Learned estimates of DFT results for materials that may not exist (not simulated directly):

Formula & Symmetry & Case & Theory & Result \\
\hline
Ti4SiN2 & Cmcm & (130) surface & ML-BEEF-vdW, on RPBE's structures & BEEF-vdW adsorption energy of CO -2.14 eV \\
(010) AlCa2Si surface & No. 11 & - & ML-BEEF-vdW, on RPBE's structures & H adsorption energy (BEEF-vdW) -0.52 eV \\
Ni4TiSiO8 & F-43m & (110) surface & ML-RPBE & RPBE-calculated nitrogen adsorption energy ΔE_N* 1.60 eV \\
TiZr2Sr3 & P-3m1 & (10-12) surface & ML-RPBE & DFT-RPBE OH adsorption energy -2.18 eV \\
(102) Al2LaNi2 surface & No. 129 & - & an ML model of the study of adsorption in HSE06 (starting from r2SCAN's structures) & HSE06 adsorption energy of O -2.14 eV \\
Mg4Nb6Mn6Ge2C9 & C2/m & (31-1) surface & an ML model of the study of adsorption in HSE06+D4 (starting from r2SCAN's structures) & adsorption energy of carbon from HSE06 with the D4 dispersion correction 2.04 eV \\
V5CrFe2 & I4/mmm & (112) surface & an ML model of the study of adsorption in HSE06 (starting from r2SCAN's structures) & CO adsorption energy (HSE06) -2.71 eV \\
(20-21) C4MoV3 surface & No. 194 & - & an ML model of the study of adsorption in HSE06+D4 (starting from r2SCAN's structures) & adsorption energy of hydrogen from HSE06 with the D4 dispersion correction -0.88 eV \\
LaIrAu & Pmma & (001) surface & ML-r2SCAN & energy of oxygen adsorption with the regularized-restored SCAN (r²SCAN) functional -0.84 eV \\
Zr7Sn14Ge6B3 & P4/mbm & (221) surface & ML-RPBE & RPBE-calculated hydrogen adsorption energy ΔE_H* -0.29 eV \\
Pr3NiAs4P2Pd3Rh2 & P2/m & (20-1) surface & an ML model of the study of adsorption in HSE06+D4 (starting from r2SCAN's structures) & adsorption energy of sulfur from HSE06 with the D4 dispersion correction -1.47 eV \\
Pt8Te & I4/mmm & (105) surface & ML-RPBE & DFT-RPBE OOH adsorption energy 3.99 eV \\
Sc2Cr2Pd2C3 & Immm & (012) surface & ML-RPBE & DFT-RPBE CO adsorption energy -1.49 eV \\
Ni3B & R-3c & (10-11) surface & ML-RPBE & DFT-RPBE CH3 adsorption energy 0.48 eV \\
(001) As5Ba3NaScSi surface & No. 12 & - & an ML model of the study of adsorption in HSE06 (starting from r2SCAN's structures) & HSE06 adsorption energy of H -0.29 eV \\
(131) Ac4Ca7In3N9 surface & No. 65 & - & an ML model of the study of adsorption in HSE06 (starting from r2SCAN's structures) & HSE06 adsorption energy of H -1.05 eV \\
LaSiGe3Pt9 & P4/mmm & (101) surface & ML-RPBE & RPBE-calculated chlorine adsorption energy ΔE_Cl* -1.14 eV \\
(001) GaLi2Mg surface & No. 129 & - & ML-RPBE & RPBE-calculated sulfur adsorption energy ΔE_S* -1.89 eV \\
(211) Pd5Te4 surface & No. 123 & - & ML-RPBE & DFT-RPBE CH3 adsorption energy 1.22 eV \\
Sc4NiRh2 & R-3m & (0001) surface & ML-RPBE & RPBE-calculated oxygen adsorption energy ΔE_O* -1.96 eV \\
(10-1) CGaSm2 surface & No. 11 & - & ML-RPBE & RPBE-calculated hydrogen adsorption energy ΔE_H* -0.59 eV \\
BNi & R-3m & (10-14) surface & ML-r2SCAN & energy of carbon adsorption with the regularized-restored SCAN (r²SCAN) functional 2.56 eV \\
LaRh2Sn & P63/mmc & (10-14) surface & an ML model of the study of adsorption in HSE06+D4 (starting from r2SCAN's structures) & adsorption energy of sulfur from HSE06 with the D4 dispersion correction -2.65 eV \\
(210) SiV surface & No. 62 & - & ML-r2SCAN & energy of carbon adsorption with the regularized-restored SCAN (r²SCAN) functional 2.41 eV \\
(210) AgPd2Y2 surface & No. 127 & - & ML-RPBE & RPBE-calculated nitrogen adsorption energy ΔE_N* -0.56 eV \\
(211) FPt2 surface & No. 140 & - & ML-r2SCAN & energy of oxygen adsorption with the regularized-restored SCAN (r²SCAN) functional 1.39 eV \\
(01-14) hexagonal dysprosium oxide surface & - & - & an ML model of the study of adsorption in HSE06 (starting from r2SCAN's structures) & NH3 adsorption energy (HSE06) -0.84 eV \\
(100) Al2NbPd surface & No. 216 & - & ML-r2SCAN & energy of fluorine adsorption with the regularized-restored SCAN (r²SCAN) functional -1.73 eV \\
Cu15Mg4O24 & P-3m1 & (21-32) surface & ML-RPBE & RPBE-calculated oxygen adsorption energy ΔE_O* 2.63 eV \\
(110) As2Co4Y surface & No. 58 & - & ML-r2SCAN & E_ads of OH (r2SCAN) -1.74 eV \\
(101) RhW surface & No. 123 & - & ML-RPBE & RPBE-calculated hydrogen adsorption energy ΔE_H* -0.62 eV \\
(100) InNiS2 surface & No. 9 & - & an ML model of the study of adsorption in HSE06 (starting from r2SCAN's structures) & NH3 adsorption energy (HSE06) -0.89 eV \\